Rough figures, taken from calculations and perturbed at random

HfO2 in Pca21, Ta migration by the interstitial mechanism, polar orthorhombic, charge +2, unpaired electrons: 1 by approximate HSE06 (remark: r2SCAN's barrier changed by +0.33 eV from the smaller supercell to the larger, so it may not be converged in the cell's size) => E_m along [0 0 1] 2.92 eV
bulk 2H-WS₂ in P6₃/mmc, No. 194, vacancy-mediated selenium diffusion on the sulfur sublattice, q = 0 by approximate r²SCAN (remark: At the highest saddle the closed shell isn't the lowest electronic state; If the spin changes on the way, to 2 unpaired electrons, the barrier in r2SCAN could be as low as 3.18 eV; If the spin changes on the way, to 2 unpaired electrons, the barrier in HSE06 could be as low as 3.23 eV) => (0 0 1) in-plane migration barrier 3.06 eV
4H-SiC in P6₃mc, No. 186, diffusion of interstitial gallium, q = +1 by approximate HSE06 => (0 0 1) in-plane migration barrier 1.55 eV
bulk 2H-WSe₂ in P6₃/mmc, No. 194, diffusion of interstitial vanadium, q = +2, unpaired electrons: 3 by approximate r²SCAN (remark: r2SCAN's barrier changed by -0.15 eV from the smaller supercell to the larger, so it may not be converged in the cell's size; In r2SCAN, at the lowest form or the saddle, the supercell's whole layers have slid past each other by 0.3 Å, which one atom in a real crystal can't cause, so the real barrier may differ) => (0 0 1) in-plane migration barrier 1.59 eV
La2O3 in P-3m1, N migration by the interstitial mechanism, hexagonal, charge +3 by approximate HSE06 => (0 0 1) in-plane migration barrier 0.33 eV
SrTiO3 in I4/mcm, Hf migration by the interstitial mechanism, tetragonal, charge +4 by approximate HSE06 => migration barrier for 3D percolation 3.23 eV
BN in P63/mmc, In migration by the interstitial mechanism, hexagonal, charge +1 by approximate HSE06 => (0 0 1) in-plane migration barrier 0.42 eV
ordered zinc blende Si₀.₅Ge₀.₅ in F-43m, No. 216, diffusion of interstitial magnesium, q = +2 by approximate r²SCAN => migration barrier for 3D percolation 0.49 eV
rhombohedral LiTaO₃ in R3c, No. 161, diffusion of interstitial tin, q = +2 by approximate r²SCAN => migration barrier for 3D percolation 3.45 eV
bixbyite Sc₂O₃ in Ia-3, No. 206, diffusion of interstitial bromine, q = +1 by approximate r²SCAN => migration barrier for 3D percolation 1.59 eV
Si in Fd-3m, N migration by the interstitial mechanism, diamond-cubic, charge -1 by approximate r²SCAN => migration barrier for 3D percolation 0.97 eV
AlAs in F-43m, S migration by the vacancy mechanism, zinc-blende, on As's site, paired with a vacancy of As, charge +2 by approximate r²SCAN (remark: The guest and the vacancy have formal charges of one sign, so they may repel, and be kept together only by the definition) => migration barrier for 3D percolation 2.75 eV
ZrSiO4 in I41/amd, Ta migration by the interstitial mechanism, zircon-type, charge +5 by approximate r²SCAN => E_m along [0 0 1] 2.02 eV
zinc blende ZnSe in F-43m, No. 216, vacancy-mediated chlorine diffusion on the selenium sublattice, q = +3 by approximate r²SCAN (remark: The guest and the vacancy have formal charges of one sign, so they may repel, and be kept together only by the definition) => migration barrier for 3D percolation 1.1 eV
zinc blende ZnTe in F-43m, No. 216, vacancy-mediated lithium diffusion on the zinc sublattice, q = -3 by approximate r²SCAN (remark: The guest and the vacancy have formal charges of one sign, so they may repel, and be kept together only by the definition) => migration barrier for 3D percolation 0.72 eV
rock salt MgO in Fm-3m, No. 225, diffusion of interstitial sulfur, q = 0 by approximate r²SCAN => migration barrier for 3D percolation 1.14 eV
ordered ferroelectric Hf₀.₅Zr₀.₅O₂ in Pc, No. 7, diffusion of interstitial indium, q = +3 by approximate r²SCAN (remark: r2SCAN's barrier changed by +0.40 eV from the smaller supercell to the larger, so it may not be converged in the cell's size) => E_m along [1 0 0] 2.6 eV
C in Fd-3m, B migration by the vacancy mechanism, diamond-cubic, on C's site, paired with a vacancy of C, charge -1, unpaired electrons: 2 by approximate r²SCAN => migration barrier for 3D percolation 4.63 eV
ordered crystalline InGaZnO₄ in P2/m, No. 10, diffusion of interstitial magnesium, q = +2 by approximate r²SCAN => E_m along [0 1 0] 1.22 eV
zinc blende BAs in F-43m, No. 216, diffusion of interstitial tantalum, q = 0, unpaired electrons: 1 by approximate HSE06 => migration barrier for 3D percolation 3.21 eV
wurtzite GaN in P6₃mc, No. 186, vacancy-mediated zinc diffusion on the gallium sublattice, q = -4 by approximate r²SCAN (remark: The guest and the vacancy have formal charges of one sign, so they may repel, and be kept together only by the definition) => (0 0 1) in-plane migration barrier 1.85 eV
wurtzite BeO in P6₃mc, No. 186, diffusion of interstitial nitrogen, q = -3 by approximate r²SCAN => migration barrier for 3D percolation 3.15 eV
zinc blende CdTe in F-43m, No. 216, diffusion of interstitial ruthenium, q = +2, unpaired electrons: 4 by approximate r²SCAN (remark: The search reached its limit of time before it had tried every likely hop, so a lower path is likelier than usual) => migration barrier for 3D percolation 0.76 eV
zinc blende ZnS in F-43m, No. 216, vacancy-mediated lithium diffusion on the zinc sublattice, q = -3 by approximate HSE06 (remark: The guest and the vacancy have formal charges of one sign, so they may repel, and be kept together only by the definition) => migration barrier for 3D percolation 1.06 eV